Predictions of a model fitted to DFT for known or invented materials (not calculations):

According to ML-r²SCAN, WCu2O6 (Fddd) (300 K) has a phonon thermal conductivity of the isotopically pure crystal of 8 W m-1 K-1.